Surrogate-model predictions

## hexagonal CdSe (10-10) on a cubic Cs2PtCl6 (100) substrate
estimated r²SCAN+rVV10 results
work of separation: 0.19 J m-2

## I4/mmm HfH2(101) on Pnma BaI2(100)
estimated r²SCAN+rVV10 results
remark: this method failed a lab check: work of separation
work of separation: 0.35 J m-2

## hexagonal NiAs (10-10) on a cubic BaSnO3 (110) substrate
estimated r²SCAN+rVV10 results
remark: this method failed a lab check: work of separation
work of separation: 1.07 J m-2

## tetragonal Mo2B (001) on a tetragonal WSi2 (110) substrate
estimated r²SCAN+rVV10 results
work of separation: 4.91 J m-2